ML estimates for materials that may not exist (not calculations).

O replacing F in ZrF4 (space group P21/c) (at the allowed chemical potentials that minimize its formation energy) was studied in ML-r²SCAN with HSE06 band edges (remark: further charges may be stable), where its charge-state -1 formation energy (E_F at the VB maximum) equals 5.25 eV. Within ML-r²SCAN+rVV10 with HSE06 band edges, interstitial Te in Ca3GeTe4 (space group R-3m) (in the growth that favours it most) (remark: further charges may be stable) is found to have a charge-state -1 formation energy (E_F at the VB maximum) of 3.58 eV. Zn on the Ca site in Zn3CaSiN4 (space group I41/a) (at the allowed chemical potentials that minimize its formation energy) was studied in ML-r²SCAN with HSE06 band edges (remark: further charges may be stable), where its charge-state -1 formation energy (E_F at the VB maximum) equals 4.06 eV. C replacing As in MgAs4 (space group P41212) (at the allowed chemical potentials that minimize its formation energy) was studied in ML-r²SCAN with HSE06 band edges (remark: further charges may be stable), where its charge-state -1 formation energy (E_F at the VB maximum) equals 3.51 eV. Within ML-r²SCAN with HSE06 band edges, a Sr monovacancy in orthorhombic HfSrO3 (space group Pnma) (at the allowed chemical potentials that minimize its formation energy) (remark: further charges may be stable) is found to have a charge-state -1 formation energy (E_F at the VB maximum) of 4.74 eV. Within ML-r²SCAN with HSE06 band edges, Pd on the Hf site in HfPdO4 (space group P2/c) (at the allowed chemical potentials that minimize its formation energy) (remark: further charges may be stable) is found to have a charge-state -1 formation energy (E_F at the VB maximum) of 3.22 eV. N replacing P in CdGeP2 (space group I-42d) (at the allowed chemical potentials that minimize its formation energy) was studied in ML-r²SCAN with HSE06 band edges (remark: further charges may be stable), where its charge-state -1 formation energy (E_F at the VB maximum) equals 3.63 eV. Within ML-r²SCAN+rVV10 with HSE06 band edges, O replacing Te in Bi2Te2Se (space group R-3m) (at the allowed chemical potentials that minimize its formation energy) (remark: further charges may be stable) is found to have a charge-state -1 formation energy (E_F at the VB maximum) of 2.19 eV.